Machine-learning estimates, not calculations

face-centered cubic rhodium (100)/orthorhombic Y3Ge5 (001); surrogate r2SCAN+rVV10; ideal work of separation: 3.96 J m-2
rhombohedral indium monoselenide (0001)/orthorhombic barium zinc oxysulfide (110); surrogate r2SCAN+rVV10; ideal work of separation: 0.43 J m-2
R-3m Sb2Te2Se(0001) on F-43m ZnTe(111)A; surrogate r2SCAN+rVV10; ideal work of separation: 0.32 J m-2
P-31m Ta2N(10-10) on Pbca HfO2(010); surrogate r2SCAN+rVV10 (remark: this method failed a lab check: work of separation); ideal work of separation: 3.28 J m-2
body-centered cubic niobium (100)/cubic trimolybdenum silicide (110); surrogate r2SCAN+rVV10; ideal work of separation: 4.89 J m-2
orthorhombic barium iodide (001)/rhombohedral indium fluoride (0001); surrogate r2SCAN+rVV10; ideal work of separation: 0.62 J m-2
Fm-3m LaSe(100) on I41/a HfGeO4(001); surrogate r2SCAN+rVV10 (remark: this method failed a lab check: work of separation); ideal work of separation: 1.93 J m-2
Fm-3m TbAs(100) on P6/mmm NbAu2(10-10); surrogate r2SCAN+rVV10; ideal work of separation: 2.61 J m-2
interface between nickel (001) and aluminum nitride (10−10); surrogate r2SCAN+rVV10 (remark: this method failed its lab check); ideal work of separation: 2.78 J m-2
face-centered cubic thorium (111)/tetragonal magnesium fluoride (110); surrogate r2SCAN+rVV10 (remark: this method failed a lab check: work of separation); ideal work of separation: 0.92 J m-2
P6222 NbSi2(0001) on P63/mmc Er(0001); surrogate r2SCAN+rVV10; ideal work of separation: 3.3 J m-2
t-ZrO2 (100)/orthorhombic rhodium(III) oxide (010); surrogate r2SCAN+rVV10; ideal work of separation: 1.56 J m-2